These calculated values have been blurred a little, so none is exact.

For N<sub>i</sub>-N<sub>i</sub> in monoclinic HfO<sub>2</sub>, we find the approximate DFT (r2SCAN) acceptor ionization energy (-1/0) to be 2.66 eV.
The binding energy of the complex for (O<sub>S</sub>–Ta<sub>Mo</sub>) (q = -1) from O<sub>S</sub> (q = 0) + Ta<sub>Mo</sub> (q = -1) (positive means attraction) for Ta<sub>Mo</sub>-O<sub>S</sub> in molybdenite (MoS<sub>2</sub>) (P6<sub>3</sub>/mmc), according to approximate DFT (r2SCAN), is 0.49 eV.
Next is Li on Ga's site next to S on O's site in β-Ga2O3 (C2/m), where approximate DFT (r2SCAN) puts the lowest calculated energy vs. the NN pair (charge -2, separation 3.3 Å) at 0.4 eV.
The short answer is that the approximate DFT (r2SCAN) solute–vacancy binding energy E<sub>b</sub> (E<sub>b</sub> > 0 for attraction) for Pd migration by the vacancy mechanism in Au (Fm-3m, fcc, on Au's site, paired with a vacancy of Au) is 0.0 eV.
When Mg replacing Ge or Si at the interface between Ge and the Si(001) substrate (at a coverage of 1.69 × 10¹⁴ atoms cm⁻²) is treated with approximate hybrid DFT (HSE06), the E(impurity in Ge) − E(impurity in Si) is -1.16 eV.
With the approximate r2SCAN with HSE06 band edges functional, the p-type Schottky barrier for Na on c-BN(001) (remark: this method failed its lab check) works out to 4.56 eV.
We consider PtSTe on GaSe (remark: this method failed a lab check: barrier for holes), for which the approximate r2SCAN+rVV10 with HSE06 band edges VBO (GaSe − PtSTe) is -1.02 eV.
According to approximate PBE0, the charge-state transition level (0/+1) referenced to the VBM for Li on Be's site next to interstitial H in wurtzite BeO (P63mc) equals about 1.45 eV.
The VBO (SrTiO<sub>3</sub> − OsAl<sub>2</sub>) for strontium titanate (100) (Pm-3m) on an OsAl<sub>2</sub> (001) (I4/mmm) substrate, according to approximate r2SCAN+rVV10 with HSE06 band edges, is -3.03 eV.
In the case of Zn<sub>Ga</sub>-Ge<sub>Ga</sub> in GaN, the binding energy of the complex for E<sub>F</sub> = E<sub>v</sub> + E<sub>g</sub>/2 (positive means attraction) from approximate hybrid DFT (HSE06) is about 0.8 eV.
Here the activation energy for diffusion for V<sub>Au</sub>-mediated Ga<sub>Au</sub> diffusion in Au is given by approximate DFT (r2SCAN) as 0.99 eV.
We report the approximate DFT (r2SCAN) binding energy of the complex for (V<sub>Mg</sub>–V<sub>O</sub>) (q = 0) from V<sub>Mg</sub> (q = -2) + V<sub>O</sub> (q = +2) (positive means attraction) for V<sub>O</sub>-V<sub>Mg</sub> in MgO as about 3.19 eV.
For a system consisting of the zirconium (0001) (P6<sub>3</sub>/mmc)/strontium titanate (100) (Pm-3m) interface (remark: this method failed a lab check: a barrier's change between two metals on one substrate), the approximate r2SCAN+rVV10 with HSE06 band edges n-type Schottky barrier is about -0.31 eV.
Estimated activation energy for diffusion for Zr migration by the vacancy mechanism in Pt (Fm-3m, fcc, on Pt's site, paired with a vacancy of Pt) (approximate DFT (r2SCAN)): about 1.62 eV.
In approximate r2SCAN+rVV10 with HSE06 band edges, the CBO (InSe − ZrSe<sub>2</sub>) associated with a bilayer with indium monoselenide on top of zirconium diselenide is 0.89 eV.
For the binding energy of the complex for neutral defects (positive means attraction) of H<sub>i</sub>-B<sub>Mg</sub> in MgO, approximate hybrid DFT (HSE06) yields 5.70 eV.
For the charge-state transition level (+2/+4) referenced to the VBM of W<sub>Hf</sub>-C<sub>O</sub> in m-HfO<sub>2</sub> (remark: the host may rearrange around C_O–W_Hf(+4); C_O–W_Hf can rearrange into a lower defect), approximate hybrid DFT (HSE06) yields 2.16 eV.
The approximate DFT (r2SCAN) functional places the 2D migration barrier in the (0 0 1) plane for Al migration by the vacancy mechanism in La2O3 (P-3m1, hexagonal, on La's site, paired with a vacancy of La, charge -3) (remark: The lowest form's or the saddle's largest moves, in the smaller cell and then in HSE06, add up to over 0.8 Å, so HSE06's value is less sure) at 1.6 eV.
